Calculated results with some random noise added

| Formula | Case | Theory | Remark | Result |
|---|---|---|---|---|
| sapphire (Al2O3) | Y_Al substitution | approximate HSE06 | at or just beyond a band edge in HSE06 | thermodynamic charge transition level (0/-1) from the valence band 7.78 eV |
| 4H-SiC | 1NN complex of a single C interstitial with P substituting for C | approximate HSE06 | P_C–C_i(+3) has rearranged away from the named sites | +3/+2 charge-state transition energy above the VBM 0.78 eV |